Surrogate-model predictions for possibly hypothetical materials (not calculations)

FeNiIrV [F-43m] | ML-r²SCAN | reflectance at 633 nm 64.2 %
La<sub>7</sub>Y<sub>7</sub>In<sub>8</sub> [C2/m] | ML-r²SCAN | reflectance at 633 nm 57.1 %
ScAlGaIn [Pmmm] | ML-r²SCAN | reflectance at 633 nm 66.3 %
Ca<sub>2</sub>In<sub>3</sub>Ni<sub>2</sub>Pd<sub>5</sub> [P2<sub>1</sub>/m] | ML-r²SCAN | reflectance at 633 nm 61.5 %
CaMg<sub>2</sub>Si [P6<sub>3</sub>/mmc] | ML-r²SCAN | reflectance at 633 nm 51.0 %
MnAu<sub>6</sub>Zn<sub>5</sub> [Immm] | ML-r²SCAN | reflectance at 633 nm 73.3 %
Nb<sub>6</sub>Al<sub>8</sub>Ni<sub>3</sub>Ru<sub>11</sub> [Fm-3m] | ML-r²SCAN | reflectance at 633 nm 55.7 %
Ca<sub>3</sub>PuTe<sub>4</sub> [P4/mmm] | ML-r2SCAN+rVV10 | reflectance at 633 nm 16.5 %